Properties predicted by machine learning for possibly hypothetical materials:

* orthorhombic LaOS(111) contacted by rhombohedral nickel subsulfide (01-12): ML-r2SCAN+rVV10 with HSE06 band edges (remark: this method failed a lab check) Schottky barrier height for electrons 2.0 eV
* LiThCr2AgSe6 in Cmcm: ML-DFT-r2SCAN electron effective mass m* 1.7 m₀
* CaB4S7 in Pmn21, Cl_{S}: ML-r2SCAN with HSE06 band edges (remark: further charges may be stable) transition level ε(0/1+) measured from the VBM 2.8 eV
* Pb(111) on Sc2Si2O7(110) (thortveitite structure): ML-r2SCAN+rVV10 with HSE06 band edges Schottky barrier height for electrons 1.7 eV